# Values estimated by a neural network (not calculations)

When magnesium thioindate (MgIn2S4) in No. 166 is calculated with ML-r2SCAN+rVV10 (remark: without LO-TO splitting), the highest-frequency Γ mode without LO–TO splitting is 400 cm-1.
We ran ML-r2SCANh on InB2N3 in No. 9 (remark: without LO-TO splitting) and found that its highest-frequency Γ mode without LO–TO splitting is 1118 cm-1.
When RaAl2As2O7 in No. 155 is calculated with ML-r2SCAN (remark: without LO-TO splitting), the highest-frequency Γ mode without LO–TO splitting is 1012 cm-1.
We ran ML-r2SCANh on Dy2TmNb3O12 in No. 11 (remark: without LO-TO splitting) and found that its highest-frequency Γ mode without LO–TO splitting is 857 cm-1.
When BaCu2HfS4 in No. 23 is calculated with ML-r2SCAN (remark: without LO-TO splitting), the highest-frequency Γ mode without LO–TO splitting is 375 cm-1.
When K2SeCl2F4 in No. 139 is calculated with ML-r2SCAN (remark: without LO-TO splitting), the highest-frequency Γ mode without LO–TO splitting is 499 cm-1.
When BaSiO2(HfN2) in No. 8 is calculated with ML-PBE0 (remark: without LO-TO splitting), the highest-frequency Γ mode without LO–TO splitting is 976 cm-1.
When NiBiTe in No. 198 is calculated with ML-r2SCAN (remark: without LO-TO splitting), the highest-frequency Γ mode without LO–TO splitting is 179 cm-1.
When Ba2SnTe4 in No. 11 is calculated with ML-r2SCAN+rVV10 (remark: without LO-TO splitting), the highest-frequency Γ mode without LO–TO splitting is 196 cm-1.
We ran ML-r2SCAN on Cs2CaAlHgF9 in P21/c (remark: without LO-TO splitting) and found that its highest-frequency Γ mode without LO–TO splitting is 628 cm-1.
We ran ML-r2SCAN on Cu3GaAl8O15 in Cm (remark: without LO-TO splitting) and found that its highest-frequency Γ mode without LO–TO splitting is 864 cm-1.
When K2CdTiSe4 in No. 121 is calculated with ML-r2SCANh (remark: without LO-TO splitting), the highest-frequency Γ mode without LO–TO splitting is 345 cm-1.
When Sr2CrNbO6 in No. 225 is calculated with ML-r2SCAN+U (remark: without LO-TO splitting), the highest-frequency Γ mode without LO–TO splitting is 850 cm-1.
We ran ML-r2SCAN on Sr2Mg2P2O in C2/m (remark: without LO-TO splitting) and found that its highest-frequency Γ mode without LO–TO splitting is 515 cm-1.
We ran ML-r2SCAN+U on Sr3LaCo4O12 in No. 6 (remark: without LO-TO splitting) and found that its highest-frequency Γ mode without LO–TO splitting is 682 cm-1.
When CaFeCl5 in P21 is calculated with ML-r2SCAN+U (remark: without LO-TO splitting), the highest-frequency Γ mode without LO–TO splitting is 376 cm-1.
When V3CoAg2Pb4I2O20 in No. 13 is calculated with ML-r2SCAN+U (remark: without LO-TO splitting), the highest-frequency Γ mode without LO–TO splitting is 915 cm-1.
We ran ML-r2SCAN on GdAsO4 in P2/c (remark: without LO-TO splitting) and found that its highest-frequency Γ mode without LO–TO splitting is 816 cm-1.
When PdCrRuO6 in No. 102 is calculated with ML-r2SCAN+U (remark: without LO-TO splitting), the highest-frequency Γ mode without LO–TO splitting is 723 cm-1.
When Mg4N2O in No. 139 is calculated with ML-r2SCAN (remark: without LO-TO splitting), the highest-frequency Γ mode without LO–TO splitting is 650 cm-1.
We ran ML-r2SCAN on potassium scandium tetrafluoride (KScF4) in No. 12 (remark: without LO-TO splitting) and found that its highest-frequency Γ mode without LO–TO splitting is 563 cm-1.
We ran ML-r2SCAN+rVV10 on Y3ScCuAsS8 in No. 11 (remark: without LO-TO splitting) and found that its highest-frequency Γ mode without LO–TO splitting is 381 cm-1.
When TlEuMo2O8 in No. 126 is calculated with ML-r2SCAN (remark: without LO-TO splitting), the highest-frequency Γ mode without LO–TO splitting is 936 cm-1.
When CoBiRhSe4 in No. 148 is calculated with ML-r2SCAN+rVV10 (remark: without LO-TO splitting), the highest-frequency Γ mode without LO–TO splitting is 242 cm-1.